Predictions of a model fitted to DFT for real and hypothetical materials.

When In₂P₃ (P2₁/c, No. 14) is calculated with ML-DFT-HSE06, the estimated bandgap is 1.1 eV.
We ran ML-DFT-HSE06 on CsK2CrH6 (Fm-3m) and found that its estimated bandgap is 4.7 eV.
When HgZn₃Be₈S₁₂ (Cm, No. 8) is calculated with ML-evGW0, the estimated bandgap is 4.4 eV.
When Cr4Al2O9 (C2/m) is calculated with ML-G0W0 with spin-orbit coupling, the estimated bandgap is 4.4 eV.
We ran ML-DFT-HSE06 on CuTiO2(TeO3) (P-1) and found that its estimated bandgap is 3.3 eV.
We ran ML-DFT-HSE06 on AgCaSrF₆ (P4₂nm, No. 102) and found that its estimated bandgap is 2.6 eV.
When LiMg2InS4 (P2/m) is calculated with ML-DFT-HSE06, the estimated bandgap is 2.2 eV.
We ran ML-DFT-HSE06 on TlFeW₂O₈ (P3̄m1, No. 164) and found that its estimated bandgap is 3.9 eV.
We ran ML-DFT-HSE06 on Mg₅Ti₂CdMo₂O₆ (P2₁2₁2, No. 18) and found that its estimated bandgap is 0.1 eV.
When K2TaF6 (C2/m) is calculated with ML-DFT-HSE06, the estimated bandgap is 2.2 eV.
We ran ML-DFT-HSE06 on BaSiS₃ (P2₁, No. 4) and found that its estimated bandgap is 3.8 eV.
When MgSrO₂ (Pna2₁, No. 33) is calculated with ML-HSEsol, the estimated bandgap is 4.7 eV.
We ran ML-GW (G₀W₀@r²SCAN) on RbCaTaS4 (P21/m) and found that its estimated bandgap is 4.3 eV.
We ran ML-G0W0 with spin-orbit coupling on PbSiSe₃ (I4̄m2, No. 119) and found that its estimated bandgap is 1.9 eV.
We ran ML-DFT-HSE06 on Fr₂KScF₆ (Fm3̄m, No. 225) and found that its estimated bandgap is 8.8 eV.
When Mg₅(O₂)₆ (P2/m, No. 10) is calculated with ML-DFT-HSE06, the estimated bandgap is 3.6 eV.